# Surrogate-model predictions for known or invented materials

According to ML-r2SCAN meta-GGA, Sn3Cu3CoKS10 (P-3m1, no. 164) has a G-modulus of 23.7 GPa.
At the ML-r2SCAN meta-GGA level, BaRh (Cmcm) shows an estimated band gap of 0.00 eV.
At the ML-r2SCAN+rVV10 with HSE06 band edges level, ZrNCl monolayer/Sn (101) (remark: this method failed a lab check) shows a ΦBn of 0.18 eV.
According to ML-r2SCAN, quasi-harmonic to first order, intermetallic Li3GaNi2Rh9 (P4mm, no. 99) has a mean linear thermal expansion coefficient at 300 K from r2SCAN of 11.6 ppm/K.
According to ML-r2SCAN meta-GGA, the (114) face of strontium tin arsenide (Sr4Sn3As) (I4/mmm, no. 139) has an E_vac − EF of 3.04 eV.
At the ML-r2SCAN+rVV10 with HSE06 band edges level, α-In2Se3 monolayer (tetrahedral In down)/RuO2 (110) (remark: this method failed a lab check) shows a ΦBn of 0.96 eV.
At the ML-r2SCAN+rVV10 level, amorphous Ge25As5Sc70 (remark: a learned potential made the glass) shows a density (d) of 3.70 g/cm³.
According to ML-r2SCAN+rVV10, WSe2 monolayer/NbS2 has an ideal work of separation (unrelaxed) of 0.36 J/m².
According to ML-r2SCAN meta-GGA, a neutral Ir vacancy in TaNi2Ir (Amm2) (Ir-rich) has a defect formation energy of 2.64 eV.
At the ML-r2SCAN+rVV10 level, C23H30O9 (P1, no. 1) shows a ΔHf of -0.32 eV/atom.
At the ML-r2SCAN meta-GGA level, the (111) face of scandium nickel boride (Sc2Ni6B) (Fm-3m, no. 225) shows an E_vac − EF of 4.50 eV.
According to ML-r2SCAN with hybrid band edges, the a-Si0.7Ge0.3O1.7/4H-SiC interface (remark: a learned potential made the glass; this method failed a lab check) has a conduction band discontinuity ΔEc (positive if higher in Si0.7Ge0.3O1.7) of 1.90 eV.